Ag4 Ba1 Br6 (#121) by ML-r2SCAN+rVV10 shifted to the HSE06 gap => optical absorption coefficient for vertical transitions at a wavelength of 589 nm 0 per μm
Ca2 In1 Na1 O4 (#123) by ML-r²SCAN => h⁺ polaron eff. mass 4 mₑ
amorphous PAlYON (23.3 at.% P, 8.5 at.% Al, 5.2 at.% Y, 31.5 at.% O and 31.5 at.% N) by ML-r2SCAN with HSE06's shift (remark: a learned potential made the glass; this method failed a lab check) => refractive index at a wavelength of 633 nm 1.89
Al2 Cs1 Dy5 S12 Sn2 (#12) by ML-r2SCAN+rVV10 (remark: 4f levels left out) => predicted lowest direct bandgap 1.4 eV
B1 Si1 Ti3 (#63) by ML-r²SCAN => R(633 nm) 49 %
As1 Co2 O6 (#2) by ML-r2SCAN+U+rVV10 => predicted change in the smallest direct energy gap per unit volumetric strain 1.3 eV
Br2 Ca1 Eu1 H2 (#99) by ML-r2SCAN+U => mean-field ordering temperature 7 K
NiSr2TaZn8 (R3m) by ML-r²SCAN => logarithmic derivative of the magnetic moment with respect to volume 2.3
BaCaTi2N4 (P4mm), at 300 K by ML-r²SCAN => 50% thermal conductivity accumulation frequency 88 1/cm
HgNa2TlF6 (R3) by ML-HSE => predicted direct gap E_g,dir with spin-orbit coupling included 3.0 eV
C16H21GaOTi (#2) by ML-r2SCAN+rVV10 => valence-band density-of-states effective mass 9 mₑ
Ba1 Pd2 Si1 (#166) by ML-r²SCAN => figure of merit ρλ along the optimal transport axis 9 ×10⁻¹⁶ Ω m²
Ba1 Ca7 Mo4 Se24 Zn4 (#14) by ML-r²SCAN => ν of the strongest IR band 251 1/cm
Ca1 Ga1 La1 Rh1 (#38) by ML-r²SCAN => minimum plasma frequency 2.7 eV
H2 I4 O2 Rb2 Se1 (#36) by ML-r²SCAN => largest electromechanical coupling k_t² 3.5 %
Ca1 Fe1 Hf2 P4 (#63) by ML-r²SCAN => ΔE_f with SOC -1.1 eV atom⁻¹
Mg2 Nb1 Pd3 (#123) by ML-r²SCAN => −ε_1/ε_2 at 633 nm 0.6
B-terminated aluminium diboride-structured MgB2(0001) covered by TiAl(101) by ML-r2SCAN+rVV10 => interface distance d_int 1.6 Å
Ba2 O6 Re1 Tm1 (#225) by ML-r²SCAN => R(633 nm) 10 %
Ca3 Lu2 O5 Te1 (#123) by ML-r2SCAN shifted to the HSE06 gap => RI at 589 nm 2.2
amorphous Se-As-Sb (15 at.% As and 11 at.% Sb, balance Se) by ML-r2SCAN+rVV10 (remark: a learned potential made the glass) => CN_avg 2
CsZr2N3 (P63/mmc) by ML-r²SCAN => Young's modulus E 188 GPa
Bi1 In1 Se5 Sr2 (#36) by ML-r2SCAN+rVV10 => predicted direct gap E_g,dir with spin-orbit coupling included 1.6 eV
Cl6 In1 Mg1 Y1 (#163) by ML-r²SCAN => r2SCAN band gap without spin-orbit coupling 3.8 eV